Rough figures, taken from calculations and perturbed at random

Compound; Space group; System; Method; Remark; Result
3C-SiC; F-43m; vacancy of C next to a vacancy of Si; approximate HSE06; v_Si can rearrange into a lower defect; fixed-charge binding energy (q = +1) 2.96 eV
bixbyite Y2O3; -; vacancy on the O site beside Hf replacing an Y atom; approximate HSE06; -; binding energy of the complex formed via Hf_Y(+1) + v_O(+1) → Hf_Y–v_O(+2) -0.12 eV
2H-WS2; -; Re-on-W substitution and substitutional Cl on the S site side by side; approximate HSE06; the donor level of Re_W is probably too deep; binding energy of the pair in charge state +1 0.25 eV
bixbyite Sc2O3; -; nearest-neighbor pair of a Zr_Sc substitution and silicon replacing a scandium atom; approximate HSE06; -; binding energy (positive if they attract) (Fermi level at the host's own trapped hole's level) -0.12 eV
monoclinic HfO2; P21/c; Ca_Hf-Nb_Hf complex; approximate HSE06; the host may rearrange around Ca_Hf–Nb_Hf(+1); location of ε(+1/-1) above the valence band edge 1.33 eV
α-Al2O3; R-3c; Si on Al's site next to Y on Al's site; approximate HSE06; -; binding energy of the pair in charge state +1 0.13 eV
ZnTe; F-43m; interstitial hydrogen diffusion, zinc-blende, charge +1; approximate r2SCAN; -; migration barrier (in all three dimensions) 0.2 eV
InGaAs2; -; interstitial S atoms with charge 0, ordered zinc-blende; approximate r2SCAN; -; migration barrier (within the (0 0 1) plane) 0.3 eV
Hf0.5Zr0.5O2 in hafnia's polar orthorhombic form, with Hf and Zr in alternate (001) planes; -; one Sr atom in place of a host Hf atom next to substitutional Sr on the Hf site; approximate HSE06; "the host may rearrange around Sr_Hf–Sr_Hf(+1); a lower state of Sr_Hf–Sr_Hf(+1) may be missing; the host may rearrange around Sr_Hf–Sr_Hf(0)"; (+1/0) level measured from the valence band maximum 0.9 eV
zinc-blende InP; -; one Zn atom in place of a host In atom immediately neighbouring a single H interstitial; approximate HSE06; -; Fermi-level-dependent binding energy at the conduction band's bottom 0.77 eV
wurtzite GaN; -; Fe atom occupying a Ga site paired with interstitial Ga; approximate HSE06; Fe_Ga–Ga_i(+2) has rearranged away from the named sites; charge-conserving binding energy for Fe_Ga(0) + Ga_i(+2) → Fe_Ga–Ga_i(+2) 3.58 eV
rutile GeO2; -; -1 state of the interstitial Cl atom; approximate HSE06; In r2SCAN a form with the displaced host atom further from the guest, or the host further rearranged, lies up to 0.3 eV below the lowest compact form; hopping barrier for long-range diffusion (along [0 0 1]) 0.17 eV